# A fitted model's guesses for known or invented materials (not first-principles results)

cadmium tin phosphide (101) [I-42d]/calcium fluoride (111) [Fm-3m] was studied in ML-r2SCAN+rVV10 (remark: this method failed a lab check), where its work of separation equals 0.31 J m-2.

Ir4Si5 (001) [P21/m]/strontium indate (100) [Pnma] was studied in ML-r2SCAN+rVV10 (remark: this method failed a lab check), where its work of separation equals 2.95 J m-2.

zirconium disilicide (010) [Cmcm]/ruthenium dioxide (100) [P42/mnm] was studied in ML-r2SCAN+rVV10 (remark: this method failed a lab check), where its work of separation equals 4.41 J m-2.

bismuth dioxide (100) [C2/c]/Nb6C5 (021) [C2/m] was studied in ML-r2SCAN+rVV10 (remark: this method failed a lab check), where its work of separation equals 3.67 J m-2.